Estimates for ideal, clean interfaces

hexagonal NbN(10-10)/tetragonal CaO2(001) interface by ML-estimated r2SCAN+rVV10 (remark: this method failed a lab check: work of separation) → work of separation (WoS) 0.67 J m-2
R-3m HgIn(11-20) on P63/mmc Ru(10-10) by ML-estimated r2SCAN+rVV10 → work of separation (WoS) 2.93 J m-2
Pm-3m SrTl(110) on P4/mmm TiAl(110) by ML-estimated r2SCAN+rVV10 → work of separation (WoS) 1.64 J m-2
Imma BaAg2(011) on P42/mnm ZnF2(100) by ML-estimated r2SCAN+rVV10 (remark: this method failed a lab check: work of separation) → work of separation (WoS) 0.97 J m-2
monoclinic NbTe2(10-1)/trigonal Ho2O2Se(01-11) interface by ML-estimated r2SCAN+rVV10 (remark: this method failed a lab check: work of separation) → work of separation (WoS) 0.56 J m-2
CrB-type TaB(111)/rock-salt LiF(100) interface by ML-estimated r2SCAN+rVV10 (remark: this method failed a lab check: work of separation) → work of separation (WoS) 0.71 J m-2
cubic KBr(100)/orthorhombic SrCO3(101) interface by ML-estimated r2SCAN+rVV10 → work of separation (WoS) 0.32 J m-2
orthorhombic NiSi(111)/orthorhombic Cu2GeTe3(010) interface by ML-estimated r2SCAN+rVV10 → work of separation (WoS) 1.7 J m-2
cubic CdSe(100)/antifluorite Li2O(111) interface by ML-estimated r2SCAN+rVV10 → work of separation (WoS) 0.46 J m-2
Fddd Sc2Se3(001) on Fm-3m SnTe(100) by ML-estimated r2SCAN+rVV10 → work of separation (WoS) 0.48 J m-2
hexagonal NbAu2(10-11)/orthorhombic SrBi2Ta2O9(110) interface by ML-estimated r2SCAN+rVV10 (remark: this method failed a lab check: work of separation) → work of separation (WoS) 1.61 J m-2
Fd-3m YRh2(111) on P6/mmm ZrB2(10-11) by ML-estimated r2SCAN+rVV10 → work of separation (WoS) 3.57 J m-2
cubic MgAu(110)/hcp Er(0001) interface by ML-estimated r2SCAN+rVV10 → work of separation (WoS) 2.43 J m-2
hexagonal NbAu2(10-11)/L10 NbIr(100) interface by ML-estimated r2SCAN+rVV10 → work of separation (WoS) 3.95 J m-2
fcc Pt(111)/CsCl-type HoHg(100) interface by ML-estimated r2SCAN+rVV10 → work of separation (WoS) 4.98 J m-2
hcp Tl(10-10)/ilmenite-type CaSnO3(01-12) interface by ML-estimated r2SCAN+rVV10 (remark: this method failed a lab check: work of separation) → work of separation (WoS) 0.63 J m-2